Learned estimates of DFT results for real and hypothetical materials (not calculations)

ML-DFT (r2SCAN) gives ZrPdAu [Pnma] a minimum unscreened plasma energy over polarizations of 3.5 eV.
ML-DFT (r2SCAN) gives CaPt2ZnAl [I-4m2] a minimum unscreened plasma energy over polarizations of 5.5 eV.
ML-DFT (r2SCAN) gives Ga1 Hf1 Si4 [P6/mmm] a minimum unscreened plasma energy over polarizations of 4.6 eV.
ML-DFT (r2SCAN) gives Co1 Nb4 Pd1 [P4/mcc] a minimum unscreened plasma energy over polarizations of 2.9 eV.
ML-DFT (r2SCAN) predicts that Cd2 Pt1 [Pnma] has a minimum unscreened plasma energy over polarizations of 5.4 eV.
ML-DFT (r2SCAN) predicts that FeTa2NbB4 [Pmm2] has a minimum unscreened plasma energy over polarizations of 2.9 eV.
ML-DFT (r2SCAN) predicts that B4 Co1 W1 [P6̄m2] has a minimum unscreened plasma energy over polarizations of 2.6 eV.
ML-DFT (r2SCAN) gives B11 Co1 Ni8 Ta2 U2 [P4₂/nmc] a minimum unscreened plasma energy over polarizations of 1.6 eV.
ML-DFT (r2SCAN) gives Au1 La1 Zr4 [Cmcm] a minimum unscreened plasma energy over polarizations of 2.4 eV.
ML-DFT (r2SCAN) predicts that AgGa3Pt2 [C2/m] has a minimum unscreened plasma energy over polarizations of 4.0 eV.
ML-DFT (r2SCAN) predicts that In1 Ir1 Nb1 [P6̄2m] has a minimum unscreened plasma energy over polarizations of 2.1 eV.
ML-DFT (r2SCAN) gives Ca3 Nb1 Sn8 Ta3 [R3̄m] a minimum unscreened plasma energy over polarizations of 1.7 eV.
ML-DFT (r2SCAN) gives Ni4 Pd4 Pt5 Zn4 [P4/mmm] a minimum unscreened plasma energy over polarizations of 4.3 eV.
ML-r2SCAN+U predicts that Ni2FeZrPd6 [P4/mmm] has a minimum unscreened plasma energy over polarizations of 3.4 eV.
ML-DFT (r2SCAN) predicts that Ga4 Mg3 Ni5 P1 Rh1 [Pmmn] has a minimum unscreened plasma energy over polarizations of 3.0 eV.
ML-DFT (r2SCAN) predicts that Co10 Nb2 Sc6 Ti1 Zn1 [Amm2] has a minimum unscreened plasma energy over polarizations of 2.0 eV.
ML-DFT (r2SCAN) predicts that Ga4 Ir1 Rh1 Zn2 [Amm2] has a minimum unscreened plasma energy over polarizations of 3.9 eV.
ML-DFT (r2SCAN) gives Al14 Ca9 La2 Ni2 Y3 [P4/mmm] a minimum unscreened plasma energy over polarizations of 1.8 eV.
ML-DFT (r2SCAN) gives Ag1 Nb1 Pd2 [P4/mmm] a minimum unscreened plasma energy over polarizations of 5.7 eV.
ML-DFT (r2SCAN) predicts that Zn5ZrPt6 [Immm] has a minimum unscreened plasma energy over polarizations of 3.4 eV.
ML-DFT (r2SCAN) gives Hf1 Pt1 Zr4 [Cmmm] a minimum unscreened plasma energy over polarizations of 3.5 eV.
ML-DFT (r2SCAN) predicts that Bi3 Cu2 Ni1 [P4mm] has a minimum unscreened plasma energy over polarizations of 4.6 eV.
ML-DFT (r2SCAN) gives Ba3 Ca1 Zn4 [P4/mmm] a minimum unscreened plasma energy over polarizations of 3.6 eV.
ML-DFT (r2SCAN) predicts that Ga1 Ni2 Rh1 [R3̄m] has a minimum unscreened plasma energy over polarizations of 4.4 eV.
ML-DFT (r2SCAN) gives As2 Be2 La1 Pt3 W1 [P2/m] a minimum unscreened plasma energy over polarizations of 2.1 eV.
ML-DFT (r2SCAN) gives Er1 Pd1 Sn1 [Pnma] a minimum unscreened plasma energy over polarizations of 3.3 eV.
ML-DFT (r2SCAN) predicts that Au2 Cd3 K1 [C2/m] has a minimum unscreened plasma energy over polarizations of 3.4 eV.
ML-DFT (r2SCAN) gives Zr4PdGa [I422] a minimum unscreened plasma energy over polarizations of 2.4 eV.
ML-DFT (r2SCAN) predicts that Al1 Ge3 Sr2 [Fddd] has a minimum unscreened plasma energy over polarizations of 2.0 eV.
ML-DFT (r2SCAN) gives Dy1 Mn2 P8 V8 W10 [Cmmm] a minimum unscreened plasma energy over polarizations of 2.2 eV.
ML-DFT (r2SCAN) predicts that La3CoO [Pnma] has a minimum unscreened plasma energy over polarizations of 1.8 eV.
ML-DFT (r2SCAN) gives Au4 Mg5 Sn1 [P4/mmm] a minimum unscreened plasma energy over polarizations of 7.2 eV.